These calculated values have been blurred a little, so none is exact

alpha-Al2O3, nearest-neighbour pair of Cl at a site normally held by O and an empty O lattice site by approximate HSE06 (remark: the host may rearrange around Cl_O–v_O(-2); a lower state of Cl_O–v_O(-2) may be missing; the host may rearrange around Cl_O(-1)) => binding energy (attraction positive) for Cl_O(-1) + v_O(-1) → Cl_O–v_O(-2) 2.48 eV
BeO (P63mc), -3 state of N on interstitial sites, wurtzite by approximate r2SCAN => migration barrier (in all three dimensions) 3.23 eV
zinc-blende GaAs, In on Ga's site next to a vacancy of Ga by approximate HSE06 (remark: In_Ga–v_Ga can rearrange into a lower defect) => thermodynamic 0/-1 level above the valence band 0.14 eV
germanium, first-neighbour pair formed by N substituting for Ge and the Sb_Ge substitutional defect by approximate HSE06 => binding energy evaluated at the conduction band's bottom 1.11 eV
h-BN (P63/mmc), Be_B-C_N pair by approximate HSE06 => binding energy (positive if they attract) (Be_B(-1) + C_N(-1) → Be_B–C_N(-2)) -1.87 eV
3C-SiC, Sn_Si + V_Si complex, q = +1, unpaired electrons: 1 by approximate r2SCAN => rate-limiting migration barrier (in all three dimensions) 6.98 eV
wurtzite GaN, O at a site normally held by N in the first coordination shell of S occupying one N site by approximate HSE06 => binding energy (positive if they attract) (Fermi level at the valence band's top) -0.37 eV
diamond cubic Si (Fd-3m), interstitial Cu atom and In occupying one Si site on neighbouring sites by approximate HSE06 => binding energy (positive if they attract) (between neutral defects) 1.86 eV
anatase TiO2, vacancy on the O sublattice and substitutional Y on the Ti site side by side by approximate HSE06 (remark: Y_Ti–v_O(+1) is lower with its parts further apart) => position of the +2/+1 level above the VBM 0.48 eV
polar orthorhombic HfO2, H_i defect paired with the N-on-O substitution at nearest-neighbour distance by approximate HSE06 => binding energy (positive if they attract) (N_O(-1) + H_i(-1) → N_O–H_i(-2)) 0.23 eV
low quartz (SiO2), complex of a vacant oxygen site and a V_Si vacancy by approximate HSE06 (remark: a lower state of v_O–v_Si(+2) may be missing; v_O–v_Si(+2) may not be converged) => defect-pair binding energy for v_O(+2) + v_Si(0) → v_O–v_Si(+2) 3.65 eV
monoclinic ZrO2, C on O's site next to N on O's site by approximate HSE06 (remark: a level of C_O–N_O may be missing) => +3/+2 level relative to the VBM 2.91 eV